* tetragonal neodymium oxytelluride (Nd$_2$O$_2$Te) (P$\bar{4}$, tetragonal): ML-r2SCAN shifted to the HSE06 gap n(E ⊥ c) at 589 nm 2.70
* Cs3KMn2Cl8 (P-3m1): ML-r2SCAN+U+rVV10 shifted to the HSE06 gap n(E ⊥ c) at 589 nm 1.63